Estimated by a model fitted to DFT

Task: estimate the ML-predicted r²SCAN+rVV10 result for Pb (110)/InTe (111).
Answer: work of separation 0.75 J m⁻²

Q: What does ML-predicted r²SCAN+rVV10 give for LaCd (100)/Nb₂AlC (0001)?
A: The work of separation is 2.85 J m⁻².

Q: What does ML-predicted r²SCAN+rVV10 give for Au (111) in contact with B-terminated MgB₂ (10−14) (remark: this method has passed no lab check, and failed one on pairs that react)?
A: The work of separation is 2.25 J m⁻².

Q: What does ML-predicted r²SCAN+rVV10 give for Pt₂Ge₃ (100)/Na (100)?
A: The work of separation is 1.39 J m⁻².

Q: What does ML-predicted r²SCAN+rVV10 give for ErSb (100)/cubic HfO₂ (111) (remark: this method failed a lab check: work of separation)?
A: The work of separation is 0.69 J m⁻².

Q: What does ML-predicted r²SCAN+rVV10 give for P212121 ZnO2H2(001) on P63mc GaN(10-10)?
A: The work of separation is 1.87 J m⁻².

Q: What does ML-predicted r²SCAN+rVV10 give for RuO₂ (100)/tetragonal BaTiO₃ (100) (remark: this method failed a lab check: work of separation)?
A: The work of separation is 0.95 J m⁻².

Q: What does ML-predicted r²SCAN+rVV10 give for BaAl₂O₄ (0001)/CdTe (111)B?
A: The work of separation is 0.8 J m⁻².

Q: What does ML-predicted r²SCAN+rVV10 give for Ga₂AsP (100) [zincblende (110)]/Cu₂ZnGeS₄ (110)?
A: The work of separation is 0.95 J m⁻².

Q: What does ML-predicted r²SCAN+rVV10 give for PdGa (110)/Ag (110)?
A: The work of separation is 2.29 J m⁻².

Task: estimate the ML-predicted r²SCAN+rVV10 result for Mo (110) in contact with Y₂Si₂O₇ (111) (remark: this method failed a lab check: a work of adhesion's change between two substrates).
Answer: work of separation 1.23 J m⁻²

Q: What does ML-predicted r²SCAN+rVV10 give for Fd-3m NdMg2(111) on Pm-3m ScRh3(111)?
A: The work of separation is 3.13 J m⁻².

Task: estimate the ML-predicted r²SCAN+rVV10 result for Nb (110)/BaPdS₂ (110) (remark: this method failed a lab check: work of separation).
Answer: work of separation 2.69 J m⁻²

Task: estimate the ML-predicted r²SCAN+rVV10 result for P21/c La2SiO5(100) on P21/c TaON(100).
Answer: work of separation 1.28 J m⁻²

Q: What does ML-predicted r²SCAN+rVV10 give for LuRh₂ (111)/MgAg (110)?
A: The work of separation is 3.11 J m⁻².

Q: What does ML-predicted r²SCAN+rVV10 give for Ca (001) in contact with Sr-terminated SrMoO₃ (001) (remark: this method has passed no lab check, and failed one on pairs that react)?
A: The work of separation is 0.75 J m⁻².

Q: What does ML-predicted r²SCAN+rVV10 give for P63/mmc CrSb(0001) on Pm-3m ZrRu(110)?
A: The work of separation is 2.83 J m⁻².

Task: estimate the ML-predicted r²SCAN+rVV10 result for Ama2 Sr2SnS4(010) on R-3m BaTiF6(01-12).
Answer: work of separation 0.55 J m⁻²

Q: What does ML-predicted r²SCAN+rVV10 give for ScSi (010)/trigonal La₂O₃ (01-11) (remark: this method failed a lab check: work of separation)?
A: The work of separation is 1.66 J m⁻².

Q: What does ML-predicted r²SCAN+rVV10 give for K₃As (0001)/MgB₇ (001)?
A: The work of separation is 1.2 J m⁻².

Q: What does ML-predicted r²SCAN+rVV10 give for YB₆ (111)/YPO₄ (110) (remark: this method failed a lab check: work of separation)?
A: The work of separation is 1.14 J m⁻².

Q: What does ML-predicted r²SCAN+rVV10 give for Ni₃N (10-11)/MoSi₂ (101)?
A: The work of separation is 5.25 J m⁻².

Task: estimate the ML-predicted r²SCAN+rVV10 result for Pm-3m Ca3BiN(110) on Fm-3m AgBr(100).
Answer: work of separation 1.32 J m⁻²

Q: What does ML-predicted r²SCAN+rVV10 give for P-3m1 Nd2O3(01-11) on R-3m Bi2Te3(0001)?
A: The work of separation is 0.4 J m⁻².

Q: What does ML-predicted r²SCAN+rVV10 give for In (110)/SrGd₂O₄ (001) (remark: this method failed a lab check: work of separation)?
A: The work of separation is 0.77 J m⁻².

Q: What does ML-predicted r²SCAN+rVV10 give for YScO₃ (001)/Pb₂O₃ (100)?
A: The work of separation is 1.24 J m⁻².

Task: estimate the ML-predicted r²SCAN+rVV10 result for Sn (110)/SrS (100) (remark: this method failed a lab check: work of separation).
Answer: work of separation 0.42 J m⁻²

Q: What does ML-predicted r²SCAN+rVV10 give for Y (0001) in contact with TaN-terminated Ta₂N (10−11) (remark: this method has passed no lab check, and failed one on pairs that react)?
A: The work of separation is 3.1 J m⁻².

Task: estimate the ML-predicted r²SCAN+rVV10 result for NdS (100)/RhSi (100).
Answer: work of separation 1.82 J m⁻²

Q: What does ML-predicted r²SCAN+rVV10 give for Ni₃B (011)/InTaO₄ (110) (remark: this method failed a lab check: work of separation)?
A: The work of separation is 2.02 J m⁻².

Task: estimate the ML-predicted r²SCAN+rVV10 result for Nb₂AlC (0001)/YB₄ (100).
Answer: work of separation 3.21 J m⁻²

Task: estimate the ML-predicted r²SCAN+rVV10 result for Ta₃AlC₂ (0001)/Cu₃TaS₄ (110) (remark: this method failed a lab check: work of separation).
Answer: work of separation 2 J m⁻²